Rough figures, taken from calculations and perturbed at random.

In the approximate DFT-HSE06 description of phosphorus interstitial migration in beryllia (No. 186, wurtzite, 1- charge state), the migration energy (E_m) for three-dimensional transport is 0.75 eV.
System: ruthenium interstitial migration in zirconium oxide (No. 14, monoclinic, 1+ charge state, unpaired electrons: 1); functional: approximate DFT-r2SCAN; migration barrier within the (1 0 0) plane: about 3.0 eV.
For the migration barrier within the (0 0 1) plane for oxygen-vacancy-assisted migration of oxygen-site nitrogen in zinc(II) oxide (No. 186, wurtzite, 1+ charge state), the approximate DFT-HSE06 value is about 1.50 eV.
The entry for yttrium-vacancy-assisted migration of yttrium-site beryllium in yttrium(III) oxide (No. 206, bixbyite, 4- charge state) (remark: The guest and the vacancy have formal charges of one sign, so they may repel, and be kept together only by the definition) records the approximate DFT-HSE06 migration energy (E_m) for three-dimensional transport as about 1.97 eV.
The entry for indium-vacancy-assisted migration of indium-site tin in indium sesquioxide (No. 206, bixbyite, 2- charge state) records the approximate DFT-r2SCAN migration energy (E_m) for three-dimensional transport as 2.8 eV.
The approximate DFT-r2SCAN result for the migration energy (E_m) for three-dimensional transport of carbon interstitial migration in yttrium(III) oxide (No. 206, bixbyite, 4+ charge state) is about 1.88 eV.
Approximate DFT-r2SCAN predicts the migration energy (E_m) for three-dimensional transport for nitrogen-vacancy-assisted migration of nitrogen-site sulfur in boron nitride (No. 194, hexagonal, 2+ charge state) (remark: The guest and the vacancy have formal charges of one sign, so they may repel, and be kept together only by the definition; At the highest saddle the closed shell isn't the lowest electronic state) to be about 5.1 eV.
In the approximate DFT-HSE06 description of Al migration by the interstitial mechanism in ZnSe (F-43m, zinc-blende, charge +1), the migration energy (E_m) for three-dimensional transport is about 0.9 eV.
With exchange and correlation described by approximate DFT-HSE06, the migration barrier along [0 0 1] for Ar migration by the interstitial mechanism in HfSiO4 (I41/amd, zircon-type, charge 0) is 0.32 eV.
With exchange and correlation described by approximate DFT-r2SCAN, the migration barrier along [0 1 0] for Sn migration by the interstitial mechanism in Ga2O3 (C2/m, β-phase, charge +2) is about 1.06 eV.
The approximate DFT-HSE06 functional places the migration energy (E_m) for three-dimensional transport for oxygen-vacancy-assisted migration of oxygen-site sulfur in magnesia (No. 225, rock-salt, 2+ charge state) at about 1.9 eV.
